Crystal & Symmetry & Method & Result \\
\hline
Li$_{6}$NbSe$_{8}$V & P$\bar{4}$m2, no. 115 & ML-r²SCAN and r²SCAN+rVV10 & electronic polarizability 53.6 Å³ per formula unit \\
Al$_{22}$Au$_{7}$Ga$_{5}$Mg$_{6}$Sc$_{21}$Sn$_{14}$ & Immm, no. 71 & ML-r2SCAN meta-GGA & cohesive energy E$_{c}$ including the spin-orbit interaction 3.90 eV per atom \\
Al$_{5}$Ba$_{4}$Br$_{2}$ & Cmmm, no. 65 & ML-r2SCAN meta-GGA & crystal density 3.83 g/cm³ \\
BiMg$_{2}$O$_{6}$Y & R3, no. 146 & ML-r2SCAN meta-GGA & ionic dielectric constant 8.7 \\